Estimates, from a fitted model

# ML-estimated volume per atom [Å³]; ML-estimated melting point [K]; ML-estimated highest phonon frequency [THz]
Te₁₀BrOF₄ | 26, 661, 14.6
MnH₄(FO)₂ | 9.3, 558, 84.5
BrFO₃Rb₂ | 20, 730, 22.9
KCdPO₄ | 14.2, 1344, 32.0
Eu2Sn3 | 29, 1220, 4.87
Ba3Nb2Sn3P8O34 | 14.5, 1454, 36.6
Li3GaSi3O9 | 11.4, 1444, 31.8
Mn₅P₀.₆₈Pt₀.₃₂B₂ | 10.4, 1634, 19.6